Surrogate-model predictions

With surrogate HSE06, we obtain for Cd replacing a Hf atom paired with a Mo atom occupying a Hf site in monoclinic HfO2 (remark: shallow levels aren't counted) a 0/-1 ionization level above the VBM of 3.09 eV.